Surrogate-model predictions

compound; symmetry; system; theory; remark; result
monoclinic HfO2; -; interstitial Fe diffusion, triply positive; surrogate DFT (r2SCAN); -; migration barrier 3.33 eV
α-GaN; -; Hf atom occupying a Ga lattice site neighboring a Fe atom occupying a Ga lattice site; ML-estimated hybrid DFT (HSE06); -; binding energy (positive if they attract) (between neutral defects) 1.14 eV
diamond cubic Si; -; substitutional Pd impurity neighboring a substitutional B impurity; estimated hybrid DFT (HSE06); -; binding energy (positive if they attract) (B_Si(-1) + Pd_Si(+1) → B_Si–Pd_Si(0)) 0.45 eV
anatase TiO2; -; interstitial Fe neighboring a vacant O site; surrogate hybrid DFT (HSE06); -; binding energy (positive if they attract) (v_O(+2) + Fe_i(+3) → v_O–Fe_i(+5)) -0.44 eV
4H-SiC; P63mc; interstitial vanadium neighboring interstitial Li; surrogate hybrid DFT (HSE06); -; binding energy (positive if they attract) (Li_i(+1) + vanadium_i(+1) → Li_i–vanadium_i(+2)) 0.3 eV
ZrHfO4; Pc; Ga atom occupying an O lattice site neighboring a B atom occupying a Zr lattice site, long-range-ordered alloy; surrogate hybrid DFT (HSE06); shallow levels aren't counted; transition level above valence band (-2/-3) 4.53 eV
zincblende GaAs; -; La atom occupying a Ga lattice site neighboring a Be atom occupying a Ga lattice site; estimated hybrid DFT (HSE06); -; binding energy (positive if they attract) (Be_Ga(-1) + La_Ga(0) → Be_Ga–La_Ga(-1)) 0.21 eV
InGaZnO4; P2/m; F on O's site next to Sc on Ga's site, an ordered alloy; ML-estimated hybrid DFT (HSE06); -; binding energy (positive if they attract) (Fermi level at the valence band's top) 0.14 eV